Throughout this document, values are a machine-learned model's estimates of what the named functional would produce, not calculations or measurements. Some random noise has been added.

In surrogate r2SCAN, the interfacial work of separation (both surfaces relaxed, impurity retained by the one that binds it more strongly) associated with the interface between Cu(111) and anti-CdI2-type Nb2C(01-11) containing an amount of O equivalent to 0.58 ML (remark: not checked against measurements) is 0.61 J/m².
Using surrogate r2SCAN, we find that the bulk-to-interface transfer energy (dopant energy at the best interface site minus that in the semiconductor) for Ge occupying one Si site placed at the Hf2Au-on-Si(110) interface (remark: an idealized interface) is about -0.20 eV.
The segregation energy (energy change on moving the dopant from inside the semiconductor to its most stable interface site) that surrogate r2SCAN assigns to Sb at a site normally held by Si at the buried interface of amorphous Al2Ti2O7-covered Si(001) (remark: an idealized interface; a learned potential made the glass) is about -0.2 eV.
Method: surrogate HSE06; property: defect binding energy (pair and separate parts all uncharged, positive means bound); structure: a defect pair in InP (F-43m) with a vacancy on the P sublattice next to As on the P sublattice; value: 0.86 eV.
For a film of Cu(111) on rock salt-type TiN(110) with 1/2 ML of C at the interface (remark: this method has passed no lab check, and failed one on pairs that react), the surrogate r2SCAN+rVV10 relaxed work of adhesion is 2.3 J/m².
For reference, the surrogate HSE06 pairing energy (isolated neutral defects minus neutral pair, positive if bound) for the first-neighbour pair formed by the Co_Zn substitutional defect and substitutional In on the Zn site in zinc-blende ZnTe is 1.0 eV.
In this work, the pair dissociation energy (energy needed to split the neutral pair into isolated neutral defects) for vanadium at a site normally held by Zr and the O vacancy side by side in ZrO2 (P21/c) at the surrogate HSE06 level is about 0.86 eV.
The surrogate HSE06 functional places the binding energy (separated minus paired, all defects neutral) for the Pd interstitial adjacent to Ni occupying one Si site in SiGe at 1.5 eV.
The surrogate r2SCAN data give the segregation energy per dopant atom for the Ga-on-Ge substitution sitting between the Gd3Si5 film and the Ge(110) surface (remark: an idealized interface) as -0.71 eV.
Result for substitutional C on the Ge site at the boundary between Ge(110) and a film of ScSi (remark: an idealized interface), surrogate r2SCAN level, interface segregation energy (lowest-energy interface site minus semiconductor bulk site): -1.09 eV.
Our surrogate r2SCAN estimate of the energy of segregation (dopant at the optimal interface site minus dopant in the semiconductor) for an interface between amorphous B0.9Hf0.1O1.55 and Si(001) containing an extra Hf atom between lattice sites (remark: an idealized interface; a learned potential made the glass) is -1.3 eV.
According to surrogate HSE06, the pairwise binding energy for substitutional vanadium on the Ge site in the first coordination shell of the H_i defect in SiGe (remark: all defects neutral) equals about 1.6 eV.
The predicted pair binding energy for a defect pair in litharge-type SnO with P at a site normally held by O next to one S atom in place of a host O atom (remark: all defects neutral), using surrogate HSE06, is 0.5 eV.
According to surrogate r2SCAN, the relaxed interfacial work of separation for Au(001) on TaN-ended Ta2N(10-11) (ε-Fe2N structure) with Al impurities at 9.9e14 cm⁻² where the two meet (remark: not checked against measurements) equals 2.01 J/m².
If surrogate HSE06 is used for one F atom in place of a host As atom and an extra Mo atom between lattice sites side by side in InGaAs2 (P-4m2), the resulting binding energy (cost of moving the two defects far apart, all species neutral) is 1.8 eV.
For an overlayer of W(110) on TaN-ended tungsten carbide-type TaN(10-11) with 13.3 atoms/nm² of Zr at the buried interface (remark: not checked against measurements), surrogate r2SCAN gives the relaxed work of separation (cost per unit area of detaching the film, with the impurity on the more favourable face) as 3.4 J/m².
The pairwise binding energy obtained with surrogate HSE06 for the Na_Ti substitutional defect immediately neighbouring an extra Sc atom between lattice sites in rutile TiO2 (remark: all defects neutral) is 5.7 eV.
In this work, the dopant segregation energy (best interface site relative to the semiconductor interior, negative if the interface is preferred) for the Ru_i defect at the LaSi/Ge(001) interface (remark: an idealized interface) at the surrogate r2SCAN level is about -2.59 eV.
